These calculated values have been blurred a little, so none is exact

monoclinic ZrO2, complex of gallium replacing a zirconium atom and scandium at a zirconium site
functional: approximate HSE06
remark: the host may rearrange around Ga_Zr–Sc_Zr(0)
charge-conserving binding energy for Ga_Zr(0) + Sc_Zr(0) → Ga_Zr–Sc_Zr(0): 1.85 eV

BN, H atom at an interstitial site with charge +1, hexagonal
functional: approximate r2SCAN
activation energy for migration (within the (0 0 1) plane): 1.08 eV

monoclinic Ga2O3, substitutional C on the O sublattice paired with a Hf_Ga substitution
functional: approximate HSE06
remark: the host may rearrange around C_O–Hf_Ga(+3); the host may rearrange around C_O(+2)
energy lowering upon pairing, C_O(+2) + Hf_Ga(+1) → C_O–Hf_Ga(+3): -1.08 eV

hafnon, HfSiO4, one La atom in place of a host Hf atom as a nearest neighbour of a single Al atom replacing Si
functional: approximate HSE06
remark: Al_Si–La_Hf can rearrange into a lower defect
fixed-charge binding energy for Al_Si(-1) + La_Hf(-1) → Al_Si–La_Hf(-2): -0.62 eV

zinc-blende GaAs [F-43m], As substituting for Ga next to S replacing an As atom
functional: approximate HSE06
binding energy with pair and constituents neutral: 0.82 eV

4H-SiC [P63mc], carbon vacancy beside fluorine at a carbon site
functional: approximate HSE06
energy released by the reaction F_C(+1) + v_C(-1) → F_C–v_C(0): 2.12 eV

cubic Y2O3, Zr-on-Y substitution paired with substitutional Hf on the Y site at nearest-neighbour distance
functional: approximate HSE06
transition level above valence band (+2/+1): 5.28 eV

rhombohedral LaAlO3, Hf replacing an Al atom paired with N on the O site
functional: approximate HSE06
remark: Hf_Al–N_O(+4) has rearranged away from the named sites; Hf_Al–N_O(+4) may not be converged
transition level above valence band (+4/+2): 0.78 eV

sapphire (Al2O3), C on Al's site next to a vacancy of O
functional: approximate HSE06
remark: C_Al–v_O(+3) may not be converged; C_Al–v_O can rearrange into a lower defect
transition level above valence band (+3/+1): 2.95 eV

InGaZnO4 [P2/m], 1NN complex of the Sn-on-Ga substitution with the Li_Zn substitutional defect, an ordered alloy
functional: approximate HSE06
binding energy of the pair in charge state +1: 0.38 eV

wurtzite GaN, nearest-neighbor pair of interstitial nitrogen and substitutional scandium on the gallium sublattice
functional: approximate HSE06
binding energy (positive if they attract) (Fermi level at the valence band's top): 0.29 eV

germanium, Ga occupying one Ge site and Ga on the Ge sublattice on neighbouring sites
functional: approximate HSE06
remark: Ga_Ge–Ga_Ge(0) may not be converged
binding energy (positive if they attract) (Fermi level at the valence band's top): -0.08 eV

beta-Si3N4, C_N-P_Si pair
functional: approximate HSE06
binding energy (positive if they attract) (between neutral defects): 4.07 eV

CaF2 [Fm-3m], vacancy of Ca next to interstitial F
functional: approximate HSE06
remark: v_Ca–F_i(-3) may not be converged
transition level above valence band (-2/-3): 3 eV

ferroelectric orthorhombic HfO2, substitutional Ti on the Hf sublattice beside C on the O site
functional: approximate HSE06
remark: the host may rearrange around C_O–Ti_Hf(+4); the host may rearrange around C_O(+4)
complex binding energy, C_O(+4) + Ti_Hf(0) → C_O–Ti_Hf(+4): 1.44 eV

rutile GeO2, Si at a site normally held by Ge next to the O monovacancy
functional: approximate HSE06
+2/0 charge-state transition energy above the VBM: 2.55 eV

TiO2 [I41/amd], Al migration by the interstitial mechanism, anatase, charge +3
functional: approximate HSE06
long-range migration barrier (in all three dimensions): 0.85 eV

wurtzite AlN [P63mc], Ga on Al's site next to Li on Al's site
functional: approximate HSE06
binding energy (positive if they attract) (between neutral defects): 0.16 eV

zinc-blende InP, 1NN complex of the In monovacancy with Zn on the In sublattice
functional: approximate HSE06
remark: Zn_In–v_In can rearrange into a lower defect; v_In can rearrange into a lower defect
association energy for Zn_In(-1) + v_In(-2) → Zn_In–v_In(-3): -0.15 eV

low quartz (SiO2), Li atom at an interstitial site beside C replacing an O atom
functional: approximate HSE06
binding energy, neutral complex from neutral partners: 3.97 eV

zinc-blende SiGe, B on Si's site next to a vacancy of Si, an ordered alloy
functional: approximate HSE06
remark: B_Si–v_Si can rearrange into a lower defect; B_Si(-1) can rearrange into a lower defect
stabilization energy of the pair in B_Si(-1) + v_Si(0) → B_Si–v_Si(-1): -0.28 eV

silicon, nearest-neighbour configuration of a single P atom replacing Si and In substituting for Si
functional: approximate HSE06
binding energy at E_F = mid-gap: 0.89 eV

2H-MoS2, Mo vacancy as a nearest neighbour of Cl on the S sublattice
functional: approximate HSE06
thermodynamic charge transition level (0/-1) from the valence band: 0.15 eV

SnO [P4/nmm], Br interstitial, q = +1, tetragonal
functional: approximate r2SCAN
activation energy for migration (within the (0 0 1) plane): 1.31 eV